Nb₃TiZrLiO₁₂ (Aea2, No. 41) / ML-DFT-r2SCAN / ε_s: 48
In₃BeBSe₃S₄ (Ama2, No. 40), B–S antisite pair, charge: 0 / ML-r²SCAN+rVV10 / ΔE for site exchange of a nearby atom pair: 4.0 eV
Fe₅Li₃Na₂O₁₀ (P2₁/m, No. 11) / ML-r²SCAN+U+rVV10 / rigidity modulus: 79 GPa
Sc (P63/mmc), dilute Se solute / ML-DFT-r2SCAN / impurity solution energy relative to its pure element: -2.0 eV
AlAs0.9375Sb0.0625/Al0.625Ga0.375As on GaAs(110) / ML-HSE06 with spin–orbit coupling (remark: this method failed a lab check) / valence band offset of AlAs₀.₉₃₇₅Sb₀.₀₆₂₅ with respect to Al₀.₆₂₅Ga₀.₃₇₅As: 0.0 eV
TaZrPO₇ (Pnna, No. 52), (2 1 0) surface plane / ML-DFT-r2SCAN / surface energy: 0.9 J/m²
In₆Se₇ (P2₁/m, No. 11), S at the Se position, growth conditions most conducive to defect formation / ML-r²SCAN+rVV10 with HSE06 band edges (remark: further charges may be stable) / defect formation energy E^f for a mid-gap Fermi level: 0.1 eV
SrBi2F12 (P-43m) / ML-DFT-HSE06 / ε_inf: 2.1
Cu2InSbS4 (I-4), Sb vacancy / ML-DFT-HSE06 (remark: further charges may be stable) / acceptor level (0/-1) above E_v: 0.3 eV
RbCs₂OCl (Cmcm, No. 63), (0 1 0) surface plane / ML-DFT-r2SCAN / surface energy: 0.1 J/m²
Ta₂AlC(0001) [P6₃/mmc]/B₆As(011̄2) [R3̄m] interface / ML-r²SCAN+rVV10 with HSE06 band edges (remark: this method failed a lab check) / n-type SBH: 1.1 eV
BaMg₂Bi₂(0001) [P3̄m1] with a CaZn₂As₂(0001) [P3̄m1] overlayer / ML-r²SCAN+rVV10 with HSE06 band edges / valence band offset of CaZn₂As₂ with respect to BaMg₂Bi₂: -0.2 eV
yttrium niobate (Cmc2₁, No. 36) / ML-DFT-HSE06 / ε_inf: 4.4
K(110)/Nb₂C(0001) stack / ML-r²SCAN+rVV10 (remark: this method failed a lab check) / interfacial cleavage energy: 1.1 J/m²
Pt3Sn(111) on HfC(110) (rock salt structure) / ML-r²SCAN+rVV10 (remark: this method failed a lab check) / interfacial cleavage energy: 4.0 J/m²
LiCrP2O7 (P21), (11-1) surface / ML-DFT-r2SCAN / surface energy: 1.0 J/m²
strontium diphosphate (C2/m, No. 12), (1 1 0) surface plane / ML-r²SCAN+rVV10 / ionisation energy: 5.9 eV
TaV2 (Fd-3m), (110) surface / ML-DFT-r2SCAN / surface energy: 3.0 J/m²
W₂Ta₆Ti (C2/m, No. 12) / ML-DFT-r2SCAN / incompressibility: 210 GPa
Ag₂CeBa₂Se₅ (C2/m, No. 12) / ML-r²SCAN+rVV10 / valence-band hole effective mass: 1.1 m₀
Fe₂CdI₆ (Pc, No. 7), (0 1 0) surface plane / ML-r²SCAN+rVV10 / surface energy: 0.2 J/m²
Ba₆Te₅Se (C2/m, No. 12), temperature: 300 K / ML-r²SCAN+rVV10 / monoisotopic lattice thermal conductivity: 5 W m-1 K-1
Ni₃Si/InAlAs₂(001) interface / ML-DFT-r2SCAN / interface energy per unit area: 1.3 J/m²
arsenic(III) selenide (C2/m, No. 12), H in an interstitial position / an ML model of the study of a defect (r²SCAN+rVV10, against HSE06's band edges) (remark: further charges may be stable) / ΔH_f of the defect at E_F = E_VBM + E_g/2 in its most favorable growth limit: 1.3 eV